Predictions of a model fitted to DFT for known or invented materials (not first-principles results)

Q: What does ML-DFT (r2SCAN) give for FePdPt6 (No. 225)?
A: The total density of states (TDOS) at E_F is 1.0 per eV per atom.

Task: estimate the ML-DFT (r2SCAN) result for Ca3CdO3 (Pmmn).
Answer: total density of states (TDOS) at E_F 0.07 per eV per atom